Estimates for ideal, clean interfaces

Crystal  Method  Remark  Result
tetragonal NbRu(101) on top of rhombohedral CdCl$_{2}$(0001)  ML-estimated r2SCAN+rVV10  this method failed a lab check: work of separation  interface separation energy 0.96 J m-2
hexagonal GdInO$_{3}$(10-10) on top of hexagonal YInO$_{3}$(10-10)  ML-estimated r2SCAN+rVV10  -  interface separation energy 3.11 J m-2
hexagonal Ta$_{2}$GaC(0001) on top of monoclinic Nb$_{6}$C$_{5}$(11-1)  ML-estimated r2SCAN+rVV10  -  interface separation energy 4.22 J m-2
cubic HfN(100) on top of rhombohedral ZnPtF$_{6}$(12-32)  ML-estimated r2SCAN+rVV10  this method failed a lab check: work of separation  interface separation energy 4.11 J m-2
Al(111) on GeO2(100) (rutile structure)  ML-estimated r2SCAN+rVV10  this method failed a lab check: a work of adhesion's change between two substrates  work of interfacial separation per unit area 1.49 J m-2
monoclinic Ta$_{2}$Te$_{3}$(20-1) on top of cubic LaRh$_{2}$(111)  ML-estimated r2SCAN+rVV10  -  interface separation energy 1.49 J m-2
Pa-3 CoS2(100) on Pm-3m HoTl(100)  ML-estimated r2SCAN+rVV10  -  interface separation energy 4.04 J m-2
orthorhombic ScAlO$_{3}$(001) on top of tetragonal BaS$_{3}$(001)  ML-estimated r2SCAN+rVV10  -  interface separation energy 0.31 J m-2
W(110)/Zr-terminated ZrB$_{2}$(0001) (aluminium diboride type) stack  ML-estimated r2SCAN+rVV10  this method has passed no lab check, and failed one on pairs that react  work of interfacial separation per unit area 4.96 J m-2
tetragonal TiAl$_{3}$(001) on top of hexagonal AuSn(10-10)  ML-estimated r2SCAN+rVV10  -  interface separation energy 2.36 J m-2
cubic NbIr$_{3}$(100) on top of cubic CaF$_{2}$(110)  ML-estimated r2SCAN+rVV10  this method failed a lab check: work of separation  interface separation energy 1.08 J m-2
hexagonal PbI$_{2}$(0001) on top of cubic NaF(100)  ML-estimated r2SCAN+rVV10  -  interface separation energy 0.18 J m-2
Au(001)/AlN(10−10) (wurtzite type) stack  ML-estimated r2SCAN+rVV10  this method failed its lab check  work of interfacial separation per unit area 1.87 J m-2
cubic TbHg(100) on top of cubic Y$_{2}$C$_{3}$(100)  ML-estimated r2SCAN+rVV10  -  interface separation energy 2.8 J m-2
tetragonal Y$_{2}$BiO$_{2}$(001) on top of orthorhombic Cr$_{3}$C(011)  ML-estimated r2SCAN+rVV10  -  interface separation energy 2.77 J m-2
Pnma Co2Si(101) on F-43m CdS(111)A  ML-estimated r2SCAN+rVV10  this method failed a lab check: work of separation  interface separation energy 1.56 J m-2